Output of a DFT surrogate for real and hypothetical materials (not first-principles results):

NH₄CaBr₃ in P2₁/c, monoclinic was studied in ML-r2SCAN+rVV10, where its CBM effective mass equals 0.4 m_0.
S₁₅Cl₁₄F₂N₂Si in P1̄, triclinic was studied in ML-r2SCAN+rVV10, where its CBM effective mass equals 9 m_0.
LiCs5Cl6 in C2/m was studied in ML-r2SCAN+rVV10, where its CBM effective mass equals 0.4 m_0.
Within ML-r2SCAN, Ba₃Sr₃Al₄O₁₂ in Cm, monoclinic is found to have a CBM effective mass of 0.5 m_0.
Li₃TiTlSiAu₂S₇ in P4̄3m, cubic was studied in ML-r2SCAN+rVV10, where its CBM effective mass equals 1.5 m_0.
K₂RbMg₃H₉ in P222, orthorhombic was studied in ML-r2SCAN, where its CBM effective mass equals 0.5 m_0.
Within ML-r2SCAN, LiCu₂F₅ in Cmcm, orthorhombic is found to have a CBM effective mass of 9 m_0.
Li₃Zn₂Be₂Al₃S₁₀ in P1, triclinic was studied in ML-r2SCAN, without spin-orbit coupling, over all directions, where its CBM effective mass equals 0.4 m_0.
Within ML-r2SCAN+rVV10, Ba₅SrS₆ in C2/m, monoclinic is found to have a CBM effective mass of 0.4 m_0.
Cs2SnTe2Se in C2/m was studied in ML-r2SCAN+rVV10, where its CBM effective mass equals 0.8 m_0.
Sr₃AsP₂ in P6̄2m, hexagonal was studied in ML-r2SCAN+rVV10, where its CBM effective mass equals 0.3 m_0.
Within ML-r2SCAN+rVV10, Rb₂Al₆Sn₃Te₁₄ in P2₁2₁2, orthorhombic is found to have a CBM effective mass of 0.6 m_0.